Neural-network predictions for known or invented materials (not simulated directly).

[ML-r2SCAN] As₂SiS₃ [P1̄, triclinic]: net spin moment = 0.00 μB/atom
[ML-r2SCAN] SrSc₄Ni₅ [P4/mmm, tetragonal]: interband part of Im ε(ω) at a photon energy of 3 eV = 10
[ML-r2SCAN] Ba₂ReIn₇ [P4̄m2, tetragonal]: minimum unscreened plasma energy over polarizations = 2.1 eV
[ML-PBEsol] Ru₃Sn [P4/mmm, tetragonal]: net spin moment = 0.00 μB/atom
[ML-r2SCAN+U] CoNi₉IrPt₂O₁₇ [I4̄m2, tetragonal]: FM stabilisation energy against the most favourable competing order = -54 meV per magnetic atom
[ML-r2SCAN+U] CuGaO(SbO₄) [Pnma, orthorhombic]: predicted direct gap E_g^dir = 2.0 eV
[ML-r2SCAN] Lu₃V₃SbAs₂ [Amm2, orthorhombic]: absolute value of the spin polarization at E_F = 0 %
[ML-r2SCAN+rVV10 and r2SCAN] Cd₄Te₂SeO [I4̄2m, tetragonal]: hole Fröhlich coupling constant = 0.9
[ML-r2SCAN+rVV10 shifted to the HSE06 gap] KIn5Ag2RhCl15 [R-3]: ordinary refractive index at 589 nm = 2.0
[ML-HSE06+SOC] interface of InAs₁₋ₓPₓ (x = 0.875) with InAs₁₋ₓPₓ (x = 0.75), pseudomorphic on AlAs(001): predicted band gap E_g of InAs₀.₁₂₅P₀.₈₇₅ = 1.3 eV
[ML-r2SCAN+rVV10 shifted to the HSE06 gap] Ag₂CdSeBr₂ [Cmc2₁, orthorhombic]: optical birefringence (λ → ∞) = 0.06
[ML-r2SCAN+U+rVV10 shifted to the HSE06 gap] Ca₂GaO₃Cl [P4/nmm, tetragonal]: reciprocal dispersive power = 44
[ML-r2SCAN] Mn₆Al₂NiP₅ [R3m, rhombohedral]: solar absorptance α_s (opaque) = 50 %
[ML-r2SCAN] La₅Pd₂Bi [I4/mcm, tetragonal]: zero-point energy (ZPE) = 14 meV per atom
[ML-r2SCAN] Na₈SnBi₂ [C2/m, monoclinic]: average interband contribution to Im(ε) in the 800–2500 nm range = 11
[ML-r2SCAN] Hf₂MgZnMo₂ [Fm3̄m, cubic]: position of the lowest plasmon resonance = 17 eV
[ML-r2SCAN+rVV10] InGeBi [Pnma]: worst-axis resistivity scaling figure of merit ρ_0 × λ = 23 ×10⁻¹⁶ Ω m²
[ML-r2SCAN+U] GaCrMoO₆ [P4₂nm, tetragonal], T/K = 300: median relaxation time τ of the heat carriers = 9 ps
[ML-r2SCAN shifted to the HSE06 gap] LiLa₄SnO₈ [Cmcm, orthorhombic]: ideal solar conversion efficiency of a 0.5 micron thick PV cell without phonon-assisted absorption = 12 %
[ML-r2SCAN] RbP₂ClO₈ [C2/m, monoclinic]: electron density-of-states effective mass = 5 mₑ
[ML-r2SCAN] Hf₂Si [P6̄2m, hexagonal]: single-crystal elastic constant C12 = 87 GPa
[ML-r2SCAN+rVV10] Sr₆Mg₄AgSb₈As₃ [P6₃mc, hexagonal]: single-crystal elastic constant C11 = 87 GPa
[ML-r2SCAN with HSE06 band edges] Ag6SnWSe8 [F-43m], F on Se's site, in the growth that favours it most (remark: further charges may be stable): formation energy at the VBM for charge state -1 = 2.2 eV
[ML-r2SCAN+U and HSE06] Ho2Si2O7 [P21/c]: optical polarizability = 13 Å³ per formula unit